Surrogate-model predictions

LaCd(100) (Pm-3m) on a MgCN2(11-20) (R-3m) substrate was studied in surrogate r2SCAN+rVV10 (remark: this method failed a lab check: work of separation), where its work of separation equals 1.09 J/m².